Machine-learning estimates, not calculations

Formula; Symmetry; Case; Functional; Result
wurtzite AlN; -; Si on the N sublattice and a vacancy on the Al sublattice on neighbouring sites; surrogate HSE06; binding energy (positive if they attract) (Si_N(+1) + v_Al(0) → Si_N–v_Al(+1)) 5.83 eV
monoclinic HfO2; -; nearest-neighbor pair of a Cr_i interstitial and Mo at a Hf site; ML-estimated HSE06; stabilization energy of the pair in Mo_Hf(0) + Cr_i(0) → Mo_Hf–Cr_i(0) 0.61 eV
fluorite CaF2; -; La_Ca-Li_Ca complex; ML-HSE06; pair binding energy for a Fermi level at mid-gap 0.65 eV
β-Si3N4; -; As_N-Mg_Si complex; ML-estimated HSE06; binding energy of the -1 complex 1.52 eV
silicon; -; Sn in place of one Si atom beside Be in place of one Si atom; surrogate HSE06; binding energy (positive if they attract) (between neutral defects) 0.57 eV
4H-SiC; -; substitutional aluminum on the silicon sublattice paired with substitutional arsenic on the carbon sublattice; surrogate HSE06; binding energy (Fermi level at mid-gap) 0.53 eV
zinc-blende GaAs; -; nearest-neighbour pair of a single Si atom replacing Ga and a single Te atom replacing As; ML-estimated HSE06; charge-neutral pair binding energy -0.25 eV
wurtzite GaN; -; Mo in place of one Ga atom paired with a Cu interstitial; ML-predicted HSE06; energy lowering upon pairing, Mo_Ga(0) + Cu_i(+1) → Mo_Ga–Cu_i(+1) 0.64 eV
Hf0.5Zr0.5O2 in hafnia's polar orthorhombic form, with Hf and Zr in alternate (001) planes; -; Al on Zr's site next to Ge on Hf's site; estimated HSE06; energy gain upon Al_Zr(-1) + Ge_Hf(-2) → Al_Zr–Ge_Hf(-3) 0.07 eV
monoclinic ZrO2; -; Ba on the Zr sublattice in the first coordination shell of W on the Zr sublattice; ML-estimated HSE06; charge-conserving binding energy for Ba_Zr(-2) + W_Zr(+2) → Ba_Zr–W_Zr(0) 1.21 eV
α-Al2O3; -; one F atom in an interstitial position adjacent to Ca substituting for Al; estimated HSE06; pair binding energy at total charge 0 1.33 eV
c-In2O3; -; Ga at a site normally held by In adjacent to Be at a site normally held by In; ML-predicted HSE06; Fermi-level-dependent binding energy at mid-gap -0.01 eV
α-quartz SiO2; -; first-neighbour pair formed by Be at a site normally held by Si and Be occupying one Si site; ML-HSE06; binding energy of the -1 complex 2.1 eV
cubic diamond (C); -; nearest-neighbor pair of a vacant C site and Ge at a C site; ML-estimated HSE06; reaction energy gain for Ge_C(0) + v_C(0) → Ge_C–v_C(0) 6.32 eV
hexagonal La2O3; -; Mg_La-Sn_La complex; ML-estimated HSE06; binding energy (positive if they attract) (between neutral defects) 3.78 eV
bulk hexagonal BN; -; Be_B-Fe_B pair; surrogate HSE06; fixed-charge binding energy for Be_B(-1) + Fe_B(0) → Be_B–Fe_B(-1) 0.25 eV
zinc-blende GaP; F-43m; nearest-neighbor pair of a H_i interstitial and K in place of one Ga atom; ML-estimated HSE06; energy gain upon K_Ga(-1) + H_i(+1) → K_Ga–H_i(0) 1.36 eV